Estimated by a model fitted to DFT

Within ML-estimated r2SCAN+rVV10, a Fm-3m argon(111)/Immm RbO(013) stack is found to have an interface separation energy of 0.1 J/m^2.